These calculated values have been blurred a little, so none is exact.

The barrier to migration in the [1 0 1] direction obtained with approximate HSE for migration of the tin interstitial in monoclinic ZrO2 (+4 charge state) is about 1.83 eV.
The approximate HSE prediction for the binding energy Eb for neutral defects (positive means attraction) of an oxygen-site vacancy paired with silicon-site boron in sinoite (Si2N2O) is 3.25 eV.
The approximate HSE data give the dopant energy at the interface relative to that in bulk GaAs for P in place of As at the interface of Al0.25Ga0.75As on GaAs(001) (1.56×10¹⁴ per cm²) as 0.02 eV.
Method: approximate HSE06 (Ansatz, unrelaxed, k points: 3); property: impurity segregation energy from the bulk; structure: the boron dopant replacing silicon at site 1 of atomic plane 1 (coordinated by 4 Si) at the interface between silicon and amorphous Ni0.50Si0.50, sample 3; value: -0.2 eV.
Entry for fluorine at an interstitial site paired with nitrogen-site sulfur in GaN (remark: F_i can rearrange into a lower defect): approximate HSE binding energy Eb for EF = Ev + Eg/2 (positive means attraction) = about 0.2 eV.
Note that the approximate HSE trap depth Ec − Et (+2/0) for oxygen-site fluorine paired with oxygen-site fluorine in MgO is 1.01 eV.
Within the approximate r2SCAN (Ansatz, on VASP's structure, force limit: 0.01) approximation, the impurity segregation energy from the bulk for substitutional Se at the Ge site with 4 Ti and 2 Ge neighbours (site 12) on the amorphous side of the a-Ti0.50(Si,Ge)0.50/Si0.5Ge0.5 interface (wide sample 7) takes the value about -2.31 eV.
Method: approximate HSE; property: binding energy Eb for (Hf_{Al}–Hf_{Al})[-2] formed from Hf_{Al}[-1] + Hf_{Al}[-1] (positive means attraction); structure: Hf on Al's site next to Hf on Al's site in θ-Al2O3 (C2/m) (remark: the host may rearrange around Hf_Al–Hf_Al(-2)); value: about 0.8 eV.
